Estimated by a model fitted to DFT

According to ML-predicted r2SCAN+rVV10, C2/c LaNbO4(010) on P42/mnm TiO2(100) has a work of interfacial separation of 0.6 J m⁻². According to ML-predicted r2SCAN+rVV10, Fm-3m Co(111) on P3121 AlPO4(0001) (remark: this method failed a lab check: work of separation) has a work of interfacial separation of 1.5 J m⁻².